Values estimated by a neural network for known or invented materials (not first-principles results)

With ML-r2SCAN+rVV10, we obtain for amorphous (PbO)0.649(Sc2O3)0.209(La2O3)0.142 (remark: a learned potential made the glass) a Young's modulus of 53 GPa.
Calculations on amorphous (SnO2)0.63(WO3)0.19(HfO2)0.18 with ML-r2SCAN+rVV10 (remark: a learned potential made the glass) yield a Young's modulus of 108 GPa.
With ML-r2SCAN+rVV10, we obtain for amorphous Ge17Si39P44 (remark: a learned potential made the glass) a Young's modulus of 74 GPa.
With ML-r2SCAN+rVV10, we obtain for amorphous Al0.64La0.2Y0.16O0.6N0.6 (remark: a learned potential made the glass) a Young's modulus of 131 GPa.